Estimates only: a machine-learned model predicted what each named method would give, and no value below is a calculation or measurement. Some random noise has been added.

The ML-predicted hybrid DFT (HSE06) result for the binding energy E_b (energy cost of separating the pair) for neutral pair from neutral constituents of the (H_Se + F_i) complex in ZnSe is about 2.94 eV.
The ML-predicted hybrid DFT (HSE06) result for the capture energy (drop in energy on adding one neutral interstitial to the neutral cluster) of a single SnV defect in Ge with copper at an interstitial site attached is 2.8 eV.
As for a vacancy decorated with one Si and two Be on adjacent substitutional sites in α-Ge, the overall cluster binding energy (all species neutral, positive when more stable than the fully separated parts) with ML-predicted hybrid DFT (HSE06) comes out at 1.02 eV.
With ML-predicted hybrid DFT (HSE06), the Eb for neutral pair from neutral constituents (energy released on pairing) for the Cd_Si-La_Ge complex in zinc-blende SiGe (ordered alloy structure) is 1.49 eV.
Evaluating the relaxed work of separation (cost per unit area of detaching the film, with the impurity on the more favourable face) for an interface holding hydrogen at 13.0 atoms per nm² between Fe (110) and ZrO<sub>2</sub> (001) (baddeleyite structure) (remark: this method failed a lab check: a work of adhesion's change between two substrates) with ML-predicted r²SCAN+rVV10 gives 0.4 J/m^2.
For P on W's site next to interstitial Na in 2H-WS2 (P63/mmc), the binding energy of the complex for neutral pair from neutral constituents (positive means attraction) expected from ML-predicted hybrid DFT (HSE06) is 1.4 eV.
